Machine-learning estimates (not calculations).

Crystal & Symmetry & System & Theory & Remark & Result \\
\hline
Ga4 La2 Pd3 Sc1 & P$\bar{4}$m2, tetragonal & - & ML-r2SCAN meta-GGA & - & reflectance (550 nm) 56 % \\
Fm-3m Ir(111) on P-31m Li2ZrF6(10-11), fit 4 & - & - & ML-r²SCAN+rVV10 & - & interface dipole 0.5 eV \\
Hf$_{2}$Si(211) [I4/mcm] contact to RbErS$_{2}$(10$\bar{1}$1) [R$\bar{3}$m] & - & - & ML-r²SCAN+rVV10 with HSE06 band edges & this method failed a lab check; 4f levels left out & hole barrier 2.9 eV \\
Bi2 Cs2 S5 Zn1 & Pnma, orthorhombic & - & ML-r²SCAN+rVV10 & - & hole mass (along c) 2.4 m_e \\
La4Mn3Cu2Ge5 & C2/m & - & ML-r2SCAN meta-GGA & - & longitudinal sound speed 4.7 km/s \\
CsLiZnPo2 & I-4m2 & - & ML-r²SCAN shifted to the HSE06 gap + spin-orbit coupling & - & birefringence at long wavelengths 0.07 \\
La4 O12 Zr3 & P1, triclinic & Zr-site Al & ML-r²SCAN with HSE06 band edges & further charges may be stable & transition level below conduction band (0/-1) 4.1 eV \\
Ga1 Mg2 Sn1 Ta4 & Fm$\bar{3}$m, cubic & - & ML-r2SCAN meta-GGA & - & interband ε2 (0.5 eV) 55 \\
(001) Pb1 S1 surface & Cmcm, orthorhombic & from the bulk band edges & ML-r²SCAN+rVV10 & - & electron affinity 3.6 eV \\
InAl2P3 & Cc & - & ML-r²SCAN+rVV10 and r²SCAN & - & size of hydrostatic d 0.1 pC/N \\
Li2ThAlGa2P5 & Cc & - & ML-HSE06 hybrid DFT & - & estimated least direct gap 1.6 eV \\
Ga10 O20 Pd1 Ra3 & C2/m, monoclinic & - & ML-r2SCAN meta-GGA & - & electron Frohlich coupling 7 \\